Pr2Zr2O7 (P4/mmm); ML-r²SCAN; high-frequency dielectric constant ε<sub>∞</sub> (r2SCAN): 4.49
monoclinic ordered LaIn<sub>0.5</sub>Al<sub>0.5</sub>O<sub>3</sub> (P2<sub>1</sub>/c, monoclinic), nitrogen at the oxygen position (NO); ML-r2SCAN with HSE06 band edges (remark: further charges may be stable); ε(0/−) − E<sub>v</sub>: 2.05 eV
Y3Sn2Si2 (C2/m); ML-r²SCAN; shear modulus: 45.6 GPa
(101) orthorhombic RuP surface (Pnma, orthorhombic); ML-GGA-PBEsol; specific surface energy: 1.58 J m⁻²